Rough figures, taken from calculations and perturbed at random

Within approximate r2SCAN, Y_Zr + V_Zr complex carrying total charge -5 in ZrO2 (tetragonal) (remark: r2SCAN's barrier changed by -0.88 eV from the smaller supercell to the larger, so it may not be converged in the cell's size; The guest and the vacancy have formal charges of one sign, so they may repel, and be kept together only by the definition; With this defect the whole of the smaller supercell can distort from the tetragonal structure, and fall in r2SCAN by 0.9 eV; The lowest form's or the saddle's largest moves, in the smaller cell and then in HSE06, add up to over 0.8 Å, so HSE06's value is less sure) is found to have a long-range migration barrier (within the (0 0 1) plane) of 3.46 eV.
An empty O lattice site paired with a vacancy on the O sublattice at nearest-neighbour distance in wurtzite BeO was studied in approximate HSE06 (remark: v_O–v_O(-4) may not be converged), where its binding energy of the complex formed via v_O(-2) + v_O(-2) → v_O–v_O(-4) equals 0.39 eV.
The P_Si-F_i pair in quartz (SiO2) (space group P3221) was studied in approximate HSE06 (remark: the host may rearrange around P_Si–F_i(-2); F_i can rearrange into a lower defect), where its binding energy of the pair in charge state -2 equals 0.03 eV.
Co_i [0] in diamond (unpaired electrons: 1) was studied in approximate r2SCAN, where its migration barrier (in all three dimensions) equals 0.51 eV.